Sr₂Ag₂AsP (#187)
functional: ML-r²SCAN+rVV10
remark: without LO-TO splitting
ω_max(Γ): 223 1/cm

Zr₂Ni₃Al₉ (#156)
functional: ML-r²SCAN
remark: without LO-TO splitting
ω_max(Γ): 430 1/cm

Bi2(SO4)(NO3)2 (C2/c)
functional: ML-r²SCAN
remark: without LO-TO splitting
ω_max(Γ): 1560 1/cm

Ca₂Fe₃O₃S₂ (#55)
functional: ML-r²SCAN
remark: without LO-TO splitting
ω_max(Γ): 546 1/cm

Ba₃NiON₂ (#123)
functional: ML-r²SCAN
remark: without LO-TO splitting
ω_max(Γ): 725 1/cm

BaHfWO₆ (#163)
functional: ML-r²SCAN
remark: without LO-TO splitting
ω_max(Γ): 783 1/cm

La₂CSe (#166)
functional: ML-r²SCAN
remark: without LO-TO splitting
ω_max(Γ): 347 1/cm

Zn₃Cd₃In₄Sn₂P₁₆ (#25)
functional: ML-r²SCAN
remark: without LO-TO splitting
ω_max(Γ): 428 1/cm

CuAlTeO (#9)
functional: ML-r²SCAN
remark: without LO-TO splitting
ω_max(Γ): 666 1/cm

MnGeO (#1)
functional: ML-r²SCAN
remark: without LO-TO splitting
ω_max(Γ): 496 1/cm

rubidium permanganate (#62)
functional: ML-r²SCAN
remark: without LO-TO splitting
ω_max(Γ): 1021 1/cm

Na2ThF6 (P-31m)
functional: ML-r²SCAN
remark: without LO-TO splitting
ω_max(Γ): 479 1/cm